Estimated by a model fitted to DFT

formula	theory	remark	result
D03 Fe₃Si(111)/orthorhombic RuB₂(100) interface	estimated r2SCAN+rVV10	-	work of interfacial separation 4.15 J m⁻²
P-6m2 WC(10-11) on P63/mmc Zr(0001)	estimated r2SCAN+rVV10	-	work of interfacial separation 4.68 J m⁻²
tetragonal Ta₅Si₃(110)/cubic FeNi₃(110) interface	estimated r2SCAN+rVV10	-	work of interfacial separation 5.2 J m⁻²
B2 ErMg(111)/hexagonal Ni₃N(0001) interface	estimated r2SCAN+rVV10	-	work of interfacial separation 3.86 J m⁻²
monoclinic NbSb₂(001)/orthorhombic Nb₃B₄(001) interface	estimated r2SCAN+rVV10	-	work of interfacial separation 4.01 J m⁻²
P63/mmc NiSb(0001) on P63/mmc V2GaC(0001)	estimated r2SCAN+rVV10	-	work of interfacial separation 4.37 J m⁻²
fcc Rh(110)/orthorhombic Cr₃C₂(001) interface	estimated r2SCAN+rVV10	-	work of interfacial separation 5.28 J m⁻²
hexagonal CuAlO₂(101̄0)/tetragonal Cu₂CdGeSe₄(001) interface	estimated r2SCAN+rVV10	-	work of interfacial separation 0.41 J m⁻²
1T-PdTe₂(0001)/cubic BaSnO₃(100) interface	estimated r2SCAN+rVV10	this method failed a lab check: work of separation	work of interfacial separation 0.54 J m⁻²
MAX-phase Ti₂GaN(101̄0)/bcc W(100) interface	estimated r2SCAN+rVV10	-	work of interfacial separation 2.63 J m⁻²
cubic ScS(100)/fcc Pd(111) interface	estimated r2SCAN+rVV10	-	work of interfacial separation 3.09 J m⁻²
P63/mmc AuSn(10-10) on P4/mmm MnPd(001)	estimated r2SCAN+rVV10	-	work of interfacial separation 2.52 J m⁻²
WC-type MoP(101̄1)/AlB2-type YSi₂(101̄0) interface	estimated r2SCAN+rVV10	-	work of interfacial separation 2.73 J m⁻²
orthorhombic AlO₂H(100)/cubic SrTiO₃(100) interface	estimated r2SCAN+rVV10	-	work of interfacial separation 0.81 J m⁻²
B2 TiRe(100)/cubic TbHg(110) interface	estimated r2SCAN+rVV10	-	work of interfacial separation 3.39 J m⁻²
orthorhombic OsAs₂(101)/tetragonal Cu₂ZnSiTe₄(001) interface	estimated r2SCAN+rVV10	-	work of interfacial separation 1.11 J m⁻²
tetragonal Zr₅Te₄(110)/bcc Na(100) interface	estimated r2SCAN+rVV10	-	work of interfacial separation 0.57 J m⁻²
P4/mmm BaNb4O6(100) on P213 PtAl(110)	estimated r2SCAN+rVV10	-	work of interfacial separation 2.63 J m⁻²
cubic GaSb(100)/trigonal SrMg₂N₂(0001) interface	estimated r2SCAN+rVV10	-	work of interfacial separation 1.05 J m⁻²
P6/mmm LaGa2(10-12) on Fm-3m TaC(100)	estimated r2SCAN+rVV10	-	work of interfacial separation 1.78 J m⁻²
rock-salt LaBi(100)/orthorhombic Ba₂ZnAs₂(010) interface	estimated r2SCAN+rVV10	this method failed a lab check: work of separation	work of interfacial separation 0.87 J m⁻²
tetragonal HfH₂(101)/cubic SrTiO₃(100) interface	estimated r2SCAN+rVV10	this method failed a lab check: work of separation	work of interfacial separation 1.66 J m⁻²
L12 ScRh₃(100)/hexagonal MnAs(101̄0) interface	estimated r2SCAN+rVV10	-	work of interfacial separation 3.27 J m⁻²
SnO₂(100) covered by CuPd(110)	estimated r2SCAN+rVV10	this method failed a lab check: a work of adhesion's change between two substrates	work of separation (WoS) 1.29 J m⁻²
fcc Pd(100)/orthorhombic Cu₃Sn(001) interface	estimated r2SCAN+rVV10	-	work of interfacial separation 3.5 J m⁻²
lorándite TlAsS₂(001)/cubic CsPbBr₃(100) interface	estimated r2SCAN+rVV10	-	work of interfacial separation 0.4 J m⁻²
antifluorite Ir₂P(110)/hexagonal SrAgP(101̄0) interface	estimated r2SCAN+rVV10	this method failed a lab check: work of separation	work of interfacial separation 1.77 J m⁻²
Heusler Co₂MnGe(100)/α-Ga(111) interface	estimated r2SCAN+rVV10	-	work of interfacial separation 3.5 J m⁻²
orthorhombic LaRh(010)/orthorhombic Ir₃Si₄(100) interface	estimated r2SCAN+rVV10	-	work of interfacial separation 2.84 J m⁻²
hexagonal Tm(0001)/cubic TmAu(111) interface	estimated r2SCAN+rVV10	-	work of interfacial separation 2.67 J m⁻²
L12 Ni₃Si(100)/tetragonal Sr₄As₂O(001) interface	estimated r2SCAN+rVV10	this method failed a lab check: work of separation	work of interfacial separation 1.82 J m⁻²
monoclinic TaTe₂(201̄)/trigonal HfS₂(0001) interface	estimated r2SCAN+rVV10	this method failed a lab check: work of separation	work of interfacial separation 0.33 J m⁻²